Task: estimate the ML-r²SCAN+rVV10 with HSE06 band edges result for a film of NbPd3(112) [I4/mmm] on YNiSb(110) [F-43m] (remark: this method failed a lab check).
Answer: barrier height ΦBn 0.15 eV

Task: estimate the ML-r²SCAN with HSE06 band edges result for Si(001) contacted by RhIn, with segregated Ag (remark: this method failed a lab check).
Answer: barrier height ΦBn 0.65 eV

Task: estimate the ML-r2SCAN result for a (001)-oriented surface of Pt2PdHf (space group P4/mmm).
Answer: WF 4.36 eV

Q: What does ML-r²SCAN, quasi-harmonic to first order give for NbScN2 (space group P4/m)?
A: The average linear CTE at 300 K (r2SCAN) is 6.6 10⁻⁶/K.

Task: estimate the ML-r2SCAN result for Zr3Co on a ZrO2 substrate (remark: a learned potential made the glass).
Answer: W_sep (unrelaxed) 3.92 J m-2

Q: What does ML-r2SCAN give for a neutral C vacancy in WBe2C2 (space group P-3m1) (C-rich)?
A: The ΔEf is 0.52 eV.

Task: estimate the ML-r2SCAN result for GaMgYLa (space group F-43m).
Answer: modulus of elasticity in shear 29.8 GPa

Task: estimate the ML-r2SCAN result for PtPd2CoDy2 (space group P4/mmm).
Answer: bulk elastic modulus 127 GPa

Task: estimate the ML-r²SCAN+rVV10 result for Ni(111)/TiSi2(111) (C49 structure) (remark: this method failed a lab check).
Answer: W_sep 3.94 J m-2

Task: estimate the ML-r2SCAN result for CuTaLaSi (space group P-1).
Answer: ρ(300 K) 92 μΩ·cm

Task: estimate the ML-r2SCAN result for the (201) surface of Hf3Sn2Te8 (space group C2/m).
Answer: E_surf 0.14 J m-2

Task: estimate the ML-HSE06+SOC result for Hg0.125Zn0.375Mg0.5S0.4375Se0.5625/GaAs0.1875P0.8125 on Ge(110) (remark: this method failed a lab check).
Answer: valence band offset ΔEv (positive if lower in the second layer) -1.14 eV

Task: estimate the ML-r²SCAN+rVV10 result for amorphous 40.8B2O3–32.4GeO2–26.8SiO2 (mol%) (remark: a learned potential made the glass).
Answer: mass per unit volume 2.39 g/cc

Q: What does ML-r²SCAN+rVV10 give for Sr(001)/Al-terminated Nb2AlC(0001) (211 MAX type) (remark: this method failed a lab check)?
A: The W_sep is 1.49 J m-2.

Q: What does ML-r²SCAN+rVV10 give for Fd-3m Ti2C(100) on R-3 ZnPtF6(01-12) (remark: this method failed a lab check)?
A: The W_sep is 4.78 J m-2.

Task: estimate the ML-r²SCAN+rVV10 result for the (01-18) surface of Ag2MgGeSe4 (space group R-3m).
Answer: WF 5.35 eV